a-Al<sub>0.49</sub>Hf<sub>0.37</sub>Si<sub>0.14</sub>O<sub>1.75</sub>; ML-r2SCAN (remark: a learned potential made the glass); static dielectric constant: 11
indium phosphide (001)–titanium diboride interface; ML-r2SCAN; interface energy: 1.9 J/m²
Cu1 Ge2 Ir2 Lu1 (space group Immm); ML-PBEsol; resistivity at 300 K: 33 μΩ cm
Co3 Fe4 Rh1 (space group Im-3m); ML-r2SCAN; resistivity at 300 K: 4.1 μΩ cm